Properties predicted by machine learning for known or invented materials (not first-principles results):

With an ML model of a dielectric-dependent hybrid + SOC, we obtain for the Pb₀.₅Ca₀.₅HfO₃–Ca₀.₅Ba₀.₅ZrO₃ heterointerface (substrate: Ba₀.₅Ca₀.₅ZrO₃(001)) (remark: this method failed a lab check) a conduction band discontinuity ΔE_c (positive if higher in Ba₀.₅Ca₀.₅ZrO₃) of -0.23 eV. With ML-r2SCAN+rVV10, we obtain for glassy (SiO₂)₀.₆₄₂(Y₂O₃)₀.₂₃₅(MgO)₀.₁₂₃ (remark: a learned potential made the glass) a formation energy per atom (E_form) of -3.34 eV per atom. With ML-DFT-r2SCAN, we obtain for LiAu (I41/amd) an electrical resistivity at 300 K of 11.8 μΩ-cm. Calculations on glassy (SiO₂)₀.₄₀₉(ZrO₂)₀.₃₅₅(WO₃)₀.₁₆₁(In₂O₃)₀.₀₇₅ with ML-r2SCAN with HSE06's shift (remark: a learned potential made the glass; this method failed a lab check) yield an estimated optical band gap E_g from the Tauc plot of 4.52 eV. With ML-r2SCAN+rVV10, we obtain for glassy (ZrO₂)₀.₇₇(WO₃)₀.₁₇(HfO₂)₀.₀₆ (remark: a learned potential made the glass) a formation energy per atom (E_form) of -3.35 eV per atom. With ML-DFT-HSE06, we obtain for ErB3O6 (P63/mmc) (remark: without LO-TO splitting) a highest Γ-point phonon frequency of 1538 1/cm. Calculations on glassy Ge₂₂P₁₇Te₃₆Se₂₅ (at.%) with ML-r2SCAN+rVV10 (remark: a learned potential made the glass) yield a formation energy per atom (E_form) of 0.02 eV per atom. With ML-DFT-r2SCAN, we obtain for CsAc(NH₂)₄ (Cc) an electron effective mass of 0.44 m₀. Calculations on Ta4AuC2P (P-6m2) with ML-DFT-r2SCAN yield an electrical resistivity at 300 K of 30.4 μΩ-cm. Calculations on a P-for-S substitution in BiAl₂S₄ (P4/nnc) (in the growth that favours it most) with ML-r2SCAN with HSE06 band edges (remark: further charges may be stable) yield a formation energy (E_F = E_g/2) of 0.99 eV. Calculations on Fm-3m Cu(100) on Pnma GeSe(100) with ML-r2SCAN+rVV10 (remark: this method failed a lab check) yield a separation work of 1.31 J m⁻². With ML-DFT-r2SCAN, we obtain for CuAuZn₅ (P4/mmm) an E_f of -0.07 eV per atom.